1. amorphous Ge0.7Se0.3O2/GaN heterojunction: ML-r2SCAN with hybrid band edges (remark: a learned potential made the glass; this method failed a lab check) conduction band discontinuity (Ge0.7Se0.3O2 relative to GaN) 1.18 eV